None of the values below was calculated or measured; each is a machine-learned estimate of what the named method would yield. Some random noise has been added.

Property: work of separation after relaxation; system: the Cu(001)/N-ended TaN(0001) (tungsten carbide structure) stack with 2.9e14 Si atoms per square centimetre between the layers (remark: not checked against measurements); ML-r2SCAN value: 1.97 J/m2.
For the defect in germanium made by adding an interstitial Pt atom to a vacancy whose nearest neighbours include three Te, ML-HSE06 gives the interstitial detachment energy (cost of moving the added interstitial far from the cluster, all species neutral) as about 1.7 eV.
ML-HSE06 | the first-neighbour pair formed by the O monovacancy and the P-on-La substitution in hexagonal La2O3 | binding energy (neutral pair relative to its separate neutral parts, positive if bound) | about 0.64 eV
The table lists the ML-HSE06 binding energy (drop in energy from two distant neutral defects to one neutral pair) for the Mo interstitial with a single Ca atom replacing B as its nearest neighbour in BN (F-43m) as about 5.56 eV.
Next is a vacancy whose nearest neighbours include three Be and one Sn in Si, where ML-HSE06 puts the total binding energy (energy released on assembling the neutral cluster from isolated neutral defects) at 5.5 eV.
Checked the ML-HSE06 pairwise binding energy for tetragonal SrTiO3 containing Sb at a site normally held by O and a single Cr atom replacing Sr as nearest neighbours (remark: all defects neutral) and got 5.1 eV.
The ML-r2SCAN result for the segregation energy (energy change on moving the dopant from inside the semiconductor to its most stable interface site) of a substitutional Zn atom in the interfacial region of YZn3/Si(110) (remark: an idealized interface) is -1.6 eV.
The ML-r2SCAN functional places the interfacial work of separation for V(110) on bixbyite-type Y2O3(110) with 6.3 atoms of N per square nanometre trapped beneath the film (remark: not checked against measurements) at about 1.1 J/m².
Applied to Pd(111) in contact with Pt-ended PtCoO2(0001) (delafossite structure) across an interface containing 1.3e15 atoms/cm² of H (remark: not checked against measurements), ML-r2SCAN gives the work of adhesion (energy per area to part the interface into relaxed surfaces, leaving the impurity where the energy is lower) as about 1.9 J/m².
We consider Zn substituting for Si at the interface between Zr5Ge3 and Si(111) (remark: an idealized interface), for which the ML-r2SCAN interface segregation energy is -1.9 eV.
Using ML-r2SCAN, we find that the relaxed work of separation (cost per unit area of detaching the film, with the impurity on the more favourable face) for orthorhombic perovskite-type LaScO3(100) covered first with Cl at a dose of 1.2e15 cm^-2 and then with W(110) (remark: not checked against measurements) is 0.48 J/m².
What does ML-r2SCAN give for the best-site segregation energy of an interstitial Co atom located at the Si(110)/Sc3In boundary (remark: an idealized interface)? -2.5 eV.
Turning to a vacant site bordered by two Sn in substitutional positions in Ge with the Pd_i defect attached (remark: all defects neutral), the ML-HSE06 interstitial-to-cluster binding energy amounts to 2.4 eV.
System: the Ru(0001)/NbC(001) (rock salt structure) interface with 0.45 ML of O (remark: this method has passed no lab check, and failed one on pairs that react); functional: ML-r2SCAN+rVV10; relaxed separation work: about 1.7 J/m2.
The ML-r2SCAN prediction for the interface segregation energy (lowest-energy interface site minus semiconductor bulk site) of substitutional S on the Si site located at the Si(111)/CoSi boundary (remark: an idealized interface) is -1.8 eV.
The relaxed work of separation (cost per unit area of detaching the film, with the impurity on the more favourable face) for Ru(0001) on Zr-ended CaZrO3(010) (orthorhombic perovskite structure) with 1.2e15 atoms/cm² of F where the two meet (remark: this method failed a lab check: a work of adhesion's change between two substrates), according to ML-r2SCAN+rVV10, is about 1.7 J/m2.
ML-r2SCAN+rVV10 puts the interfacial work of separation (both surfaces relaxed, impurity retained by the one that binds it more strongly) for the Pt(111)/LaInO3(001) (orthorhombic perovskite structure) stack with 11.3 atoms/nm² of Cr between the layers (remark: this method failed a lab check: a work of adhesion's change between two substrates) at 2.9 J/m².
